Estimates, from a fitted model

Table. ML-estimated Debye temperature Θ_D [kelvins].
TiV2Sn4 (I4/mmm, No. 139), 280
CdBi, 120
Co0.66Cu0.34Pd3, 310
Y5Ti4Fe2Ni2Bi7, 220
GdCdAg, 190
BaNbN3 (Pm-3m, No. 221), 380
KPb2P2, 180
PdFe(WS3)2, 250
ZrBe2, 550
YAg3Sn7Rh, 220
LaGa3, 290
LaPt0.4Si1.6, 350
Sc0.04Ce0.96, 140
Ir3Pd, 380
Sn2Au3, 150
Li2AgPS4 (I-42m, No. 121), 280
SrZnGe, 290
EuCa2P2, 310
AlVCoNd, 290
Zr0.8Hf0.2ClO0.43, 280
ZrAl2Pd5, 300
CeAl2Au2, 220
MgBeAg2, 290
La6CoTe2, 170
Cs9Ba2B8P3S26, 180
copper(I) fluoride, 230
SrFeAsO4Cl2 (P2_1/c, No. 14), 300
SrAs2 (Cmcm, No. 63), 250
V0.2Ta0.8, 250
AlFeGeS, 430
Nd2Si4Ni5, 410
TaCoSi, 480